{"compound": "ZrIr3 on BP(001)", "method": "ML-r2SCAN", "interfacial energy [J/m2]": 1.26}
{"compound": "a-Hf20.7Ta7.6In4.6O67.2", "method": "ML-r2SCAN+rVV10", "remark": "a learned potential made the glass", "E-modulus [GPa]": 132}
{"compound": "Ba2Al2Te5", "space_group": "Cmce", "system": "temperature: 300", "method": "ML-r2SCAN", "average lattice thermal conductivity κL at room temperature without isotope scattering (Boltzmann transport equation, r2SCAN) [W/m-K]": 0.56}
{"compound": "rhombohedral HoMg6Te3As3P12", "space_group": "R-3", "method": "ML-r2SCAN+rVV10", "ΔHf [eV atom⁻¹]": -0.50}
{"compound": "a-Sn13.4Bi13.1Ga10.8O62.7", "method": "ML-r2SCAN+rVV10", "remark": "a learned potential made the glass", "formation energy [eV atom⁻¹]": -1.71}
{"compound": "P-3m1 La2O2S (0001) with a P4/mmm TiAlN2 (001) [rock salt (100)] overlayer", "method": "ML-r2SCAN+rVV10 with HSE06 band edges", "remark": "this method failed a lab check", "Ec − EF at the interface [eV]": 0.45}
{"compound": "PdTe2 on CdSe(10-10)", "method": "ML-r2SCAN with HSE06 band edges", "remark": "this method failed a lab check", "Ec − EF at the interface [eV]": 0.33}
{"compound": "a-Si18.1Ta13.1O68.8", "method": "an ML model of a learned potential", "mass density (ρ) [g/cm³]": 4.16}
{"compound": "monoclinic Na14Sr7CaZn14S30", "space_group": "P2_1", "method": "ML-r2SCAN+rVV10", "compression modulus [GPa]": 48.0}
{"compound": "monoclinic Ca2Ta2O7", "space_group": "C2/m", "system": "O vacancy migration, ion charge: 2, path: the easiest", "method": "ML-r2SCAN on a learned potential's paths", "diffusion barrier [eV]": 0.73}
{"compound": "trigonal CsGaH3(11-20) surface", "space_group": "P-3m1", "method": "ML-r2SCAN", "ionization potential (IP) [eV]": 4.60}
{"compound": "Li3CuGa4S8", "space_group": "P-4", "method": "ML-r2SCAN", "electron band mass [m₀]": 0.32}
{"compound": "orthorhombic In3SbS4", "space_group": "Pnma", "system": "S_i diffusion, path: the easiest", "method": "ML-HSE06 on a learned potential's paths", "diffusion barrier [eV]": 0.87}
{"compound": "tetragonal HoV2Sn(112) surface", "space_group": "I4/mmm", "method": "ML-r2SCAN", "electron work function [eV]": 3.77}
{"compound": "triclinic Mg2TeO5", "space_group": "P-1", "method": "ML-r2SCAN+rVV10", "hole effective mass [m₀]": 5.2}
{"compound": "triclinic Y16PdGa15O48", "space_group": "P-1", "method": "ML-r2SCAN", "high-frequency dielectric constant ε∞": 4.59}